Estimates for ideal, clean interfaces

CrSBr (001) on a Cs2SnCl6 (110) substrate / estimated r2SCAN+rVV10 / work of interfacial separation 0.14 J m⁻²
P63/mmc Mg(0001) on Cmce BaSiN2(010) / estimated r2SCAN+rVV10 (remark: this method failed a lab check: work of separation) / work of interfacial separation 0.32 J m⁻²
Ag3PS4 (100) on a ZnGeN2 (100) substrate / estimated r2SCAN+rVV10 / work of interfacial separation 0.77 J m⁻²
K2HgO2 (001) on a SrSnO3 (001) substrate / estimated r2SCAN+rVV10 / work of interfacial separation 0.45 J m⁻²